Surrogate-model predictions

| formula | theory | remark | work of separation [J/m²] |
|---|---|---|---|
| InVO$_{4}$(010)/MoSe$_{2}$(0001) stack | ML-r2SCAN+rVV10 | - | 0.41 |
| Mo$_{3}$Te$_{4}$(11$\bar{2}$0)/TaTe$_{2}$(20$\bar{1}$) stack | ML-r2SCAN+rVV10 | - | 0.36 |
| PdAs$_{2}$(100)/YPd$_{3}$(110) stack | ML-r2SCAN+rVV10 | - | 2.59 |
| CaCN$_{2}$(11$\bar{2}$0)/MgCl$_{2}$(0001) stack | ML-r2SCAN+rVV10 | - | 0.29 |
| C2/m Hf2Te(001) on I-42d AgAlTe2(110) | ML-r2SCAN+rVV10 | this method failed a lab check: work of separation | 0.65 |
| SiC(111)A [F$\bar{4}$3m]/Ba$_{2}$BiSbO$_{6}$(10$\bar{1}$1) stack | ML-r2SCAN+rVV10 | - | 2.66 |
| I41md NbP(101) on Cmc21 BaMgF4(010) | ML-r2SCAN+rVV10 | this method failed a lab check: work of separation | 0.55 |
| I-43d Cu15Si4(110) on Pm-3m LaCd(110) | ML-r2SCAN+rVV10 | - | 2.53 |